1. Mg₂HfO₄ (space group P4₁22, #91), (110) surface, from the bulk band edges: ML-r2SCAN meta-GGA VBM depth below vacuum 6.4 eV